Output of a DFT surrogate for possibly hypothetical materials (not simulated directly)

Task: estimate the ML-r²SCAN+rVV10 shifted to the HSE06 gap result for KAgYCl6 (#5).
Answer: long-wavelength index of refraction 1.84

Q: What does ML-r²SCAN shifted to the HSE06 gap give for Ca3GeRh2O8 (#33)?
A: The long-wavelength index of refraction is 2.23.

Q: What does ML-r²SCAN shifted to the HSE06 gap give for caesium perrhenate (#141)?
A: The long-wavelength index of refraction is 1.74.

Task: estimate the ML-r²SCAN+rVV10 shifted to the HSE06 gap result for NaInGeSe4 (#14).
Answer: long-wavelength index of refraction 2.44

Task: estimate the ML-r²SCAN shifted to the HSE06 gap result for double perovskite LiLa2OsO6.
Answer: long-wavelength index of refraction 2.24

Q: What does ML-r²SCAN+rVV10 shifted to the HSE06 gap give for Ba2MgTi3O9 (#123)?
A: The long-wavelength index of refraction is 2.27.

Task: estimate the ML-r²SCAN+rVV10 shifted to the HSE06 gap result for RbTiPSe5 (#2).
Answer: long-wavelength index of refraction 2.61

Q: What does ML-r²SCAN shifted to the HSE06 gap give for SrYGe4N7 (P63mc)?
A: The long-wavelength index of refraction is 2.23.

Task: estimate the ML-r²SCAN+U shifted to the HSE06 gap result for Ba2ScTaO6 (#2).
Answer: long-wavelength index of refraction 2.05

Q: What does ML-r²SCAN+rVV10 shifted to the HSE06 gap give for Rb2Ag2ThSe4 (#12)?
A: The long-wavelength index of refraction is 2.42.

Task: estimate the ML-r²SCAN shifted to the HSE06 gap result for Rb4ZnV5O15Cl (#75).
Answer: long-wavelength index of refraction 1.87

Task: estimate the ML-r²SCAN+rVV10 shifted to the HSE06 gap result for C28Li34CdN6O10 (#2).
Answer: long-wavelength index of refraction 2.02

Task: estimate the ML-r²SCAN+rVV10 shifted to the HSE06 gap result for Na3SrTlSbBr5Cl6 (#23).
Answer: long-wavelength index of refraction 1.92

Task: estimate the ML-r²SCAN+rVV10 shifted to the HSE06 gap result for CsNbBr3F3 (R3m).
Answer: long-wavelength index of refraction 1.80

Q: What does ML-r²SCAN shifted to the HSE06 gap give for La2VReSb2O12 (P21/m)?
A: The long-wavelength index of refraction is 2.08.

Q: What does ML-r²SCAN+rVV10 shifted to the HSE06 gap give for Na2LaCeTe4 (#10)?
A: The long-wavelength index of refraction is 2.39.

Task: estimate the ML-r²SCAN shifted to the HSE06 gap result for Ba2SrTe2O (Pnma).
Answer: long-wavelength index of refraction 2.27

Task: estimate the ML-r²SCAN+rVV10 shifted to the HSE06 gap result for In2SiSe5 (#14).
Answer: long-wavelength index of refraction 2.62

Task: estimate the ML-r²SCAN shifted to the HSE06 gap result for Sr2Sn3O8 (#12).
Answer: long-wavelength index of refraction 1.81

Q: What does ML-r²SCAN+rVV10 shifted to the HSE06 gap give for PbBi6ReI12 (#148)?
A: The long-wavelength index of refraction is 2.85.

Task: estimate the ML-r²SCAN+rVV10 shifted to the HSE06 gap result for BaAg2SiS4 (#23).
Answer: long-wavelength index of refraction 2.35

Task: estimate the ML-r²SCAN+rVV10 shifted to the HSE06 gap result for HoZn2BiICl (#9).
Answer: long-wavelength index of refraction 3.09

Task: estimate the ML-r²SCAN shifted to the HSE06 gap result for K2SrP2O6 (#12).
Answer: long-wavelength index of refraction 1.61

Task: estimate the ML-r²SCAN shifted to the HSE06 gap result for LaBe2B4O8(BO3) (#33).
Answer: long-wavelength index of refraction 1.70